Ac6La4Ge4Sb3Se2 [No. 10] | ML-r2SCAN | cell volume per atom 33.5 A^3/atom
Sc-Rh-Ta compound Sc6RhTa [No. 123] | ML-r2SCAN | total DOS at the Fermi energy calculated with SOC 0.91 per eV per atom